At the ML-r2SCAN and r2SCAN+rVV10 level, Na2TeO3 (C2/c) shows an ε(0) of 6.7.
At the ML-r2SCAN level, tetragonal Au₄Pd (I4/m) shows a predicted band gap of 0.00 eV.
At the ML-DD-RSH-CAM with spin-orbit coupling level, cubic C₂Cs₂F₂₀LiRh₃ (P-43m) shows a predicted band gap of 7.92 eV.
According to ML-r2SCAN, a (110)-oriented cubic AuGaY₂ surface (Fm-3m) has a H₂O adsorption energy (r2SCAN) of -1.01 eV.
At the ML-r2SCAN level, rhombohedral NiRu₄Y₅ (R-3m) shows a K_0 of 115 GPa.
At the ML-r2SCANh level, cubic AsSn₅₃ (F-43m) shows an enthalpy of formation of 0.00 eV per atom.
According to an ML model of a dielectric-dependent hybrid + spin-orbit coupling, the β-(Y₀.₁₂₅In₀.₈₇₅)₂O₃–β-(Al₀.₂₅Ga₀.₇₅)₂O₃ heterointerface, pseudomorphic on β-Ga₂O₃(−201) (remark: this method failed a lab check) has a barrier height for electrons going from β-Y₀.₂₅In₁.₇₅O₃ to β-Al₀.₅Ga₁.₅O₃ of 0.81 eV.
According to ML-r2SCAN, cubic Au₂PdZn (Fm-3m) has an enthalpy of formation of -0.26 eV per atom.
According to an ML model of a learned potential, a-S-As-Sb-Ge (26 at.% As, 20 at.% Sb and 18 at.% Ge, balance S) has a dens. of 4.18 g cm⁻³.
According to ML-HSE06, triclinic Cu₂FPS₄Sn (P-1) has a predicted band gap of 2.18 eV.
At the ML-r2SCAN level, Ga₂AsSb(110) contacted by ScRh₃ shows an interface energy per unit area of -0.15 J/m^2.
At the ML-r2SCAN level, triclinic MgMn₂O₆Sn (P-1) shows an isotropic average of the lattice thermal conductivity tensor at 300 K without isotopic disorder (phonon Boltzmann equation, r2SCAN meta-GGA) of 8.6 W/m-K.